ML-r2SCAN predicts that amorphous hafnium silicon lanthanum oxide (Si/(Hf+Si+La) = 0.31, La/(Hf+Si+La) = 0.11) (remark: a learned potential made the glass) has a static dielectric constant ε<sub>0</sub> of 13.8.
ML-r2SCAN gives a-AlScON (41.8 at.% Al, 3.6 at.% Sc, 27.3 at.% O and 27.3 at.% N) (remark: a learned potential made the glass) a static dielectric constant ε<sub>0</sub> of 10.3.
ML-r2SCAN predicts that amorphous tantalum yttrium silicon oxide (Y/(Ta+Y+Si) = 0.2, Si/(Ta+Y+Si) = 0.13) (remark: a learned potential made the glass) has a static dielectric constant ε<sub>0</sub> of 15.8.
ML-r2SCAN gives amorphous Sc28Hf27Ti23Zr22 oxide (remark: a learned potential made the glass) a static dielectric constant ε<sub>0</sub> of 22.6.
ML-r2SCAN predicts that amorphous indium silicon tungsten oxide (Si/(In+Si+W) = 0.26, W/(In+Si+W) = 0.14) (remark: a learned potential made the glass) has a static dielectric constant ε<sub>0</sub> of 12.1.
ML-r2SCAN gives a-AlSiHfON (17.2 at.% Al, 13.4 at.% Si, 7.6 at.% Hf, 50.1 at.% O and 11.8 at.% N) (remark: a learned potential made the glass) a static dielectric constant ε<sub>0</sub> of 9.5.
ML-r2SCAN gives amorphous aluminum niobium oxide (Nb/(Al+Nb) = 0.46) (remark: a learned potential made the glass) a static dielectric constant ε<sub>0</sub> of 14.2.
ML-r2SCAN predicts that amorphous Ti49Zn34Mg17 oxide (remark: a learned potential made the glass) has a static dielectric constant ε<sub>0</sub> of 21.1.